In place of calculations or measurements, all entries below give a machine-learned model's estimate of what the named method would yield. Some random noise has been added.

Here the work of adhesion (energy per area to part the interface into relaxed surfaces, leaving the impurity where the energy is lower) for the Fe(110)/Ni$_2$B(101) junction incorporating 0.59 ML of B (remark: not checked against measurements) is given by ML-predicted r²SCAN as 4.08 J/m^2.
Within ML-predicted r²SCAN+rVV10, the separation energy per unit area (after relaxation, impurity kept on the side that minimizes the energy) for an overlayer of TiN(001) on TiO2-terminated SrTiO$_3$(001) with 4.0 atoms/nm² of N at the buried interface (remark: this method failed a lab check: a work of adhesion's change between two substrates) comes to about 1.20 J/m^2.
The ML-predicted r²SCAN data give the work of separation after relaxation for Pd(001) bonded to CdF$_2$(111) with B at 7.2 atoms per nm² in between (remark: not checked against measurements) as 0.46 J/m^2.
ML-predicted r²SCAN+rVV10 | the W(110)/α-cristobalite-type SiO$_2$(111) junction incorporating H at 1/3 monolayer coverage (remark: this method failed a lab check: a work of adhesion's change between two substrates) | relaxed film-substrate work of separation | 1.0 J/m^2
As for the Nb(110)/TiAl-terminated Ti$_3$AlN(111) junction incorporating 5.1 atoms of F per square nanometre (remark: this method has passed no lab check, and failed one on pairs that react), the relaxed adhesion energy (work per area to split the interface, minimized over which surface keeps the impurity) with ML-predicted r²SCAN+rVV10 comes out at 2.22 J/m^2.
Evaluating the impurity-modified work of separation for Sb(0001) on Sc$_2$O$_3$(110) with 1.2e15 H atoms per square centimetre between them (remark: this method failed a lab check: a work of adhesion's change between two substrates) with ML-predicted r²SCAN+rVV10 gives 0.4 J/m^2.
Note that the ML-predicted r²SCAN interfacial work of separation (both surfaces relaxed, impurity retained by the one that binds it more strongly) for the Pd(001)-on-NbN(001) interface carrying an amount of N equivalent to 1 ML (remark: not checked against measurements) is about 1.0 J/m^2.
In the ML-predicted r²SCAN+rVV10 description of an overlayer of Sn(100) on Mo-terminated SrMoO$_3$(001) with Cl at a coverage of 0.60 ML at the buried interface (remark: this method has passed no lab check, and failed one on pairs that react), the separation energy per unit area (after relaxation, impurity kept on the side that minimizes the energy) is 0.73 J/m^2.
If you need the relaxed separation work (lower of the values for leaving the impurity on the film or on the substrate) for W(110) on β-gallia-type Ga$_2$O$_3$(100) with 4.3 atoms/nm² of Cl trapped beneath the film (remark: this method failed a lab check: a work of adhesion's change between two substrates), ML-predicted r²SCAN+rVV10 gives 0.5 J/m^2.
Note that the ML-predicted r²SCAN relaxed separation work (lower of the values for leaving the impurity on the film or on the substrate) for the interface between Au(001) and AlF$_3$(01$\bar{1}$2) containing B at a coverage of 1/3 ML (remark: not checked against measurements) is 0.24 J/m^2.
The predicted work of adhesion (energy per area to part the interface into relaxed surfaces, leaving the impurity where the energy is lower) for the Ni(111)/baddeleyite-type ZrO$_2$(111) interface with S at an areal density of 10.1 nm^-2 (remark: this method failed a lab check: a work of adhesion's change between two substrates), using ML-predicted r²SCAN+rVV10, is 0.44 J/m^2.
